{"compound": "GeSe (001) covered by Pd2Si (10-10)", "method": "ML-r2SCAN+rVV10", "remark": "this method failed a lab check", "ideal work of separation (W_sep) [J/m^2]": 1.22}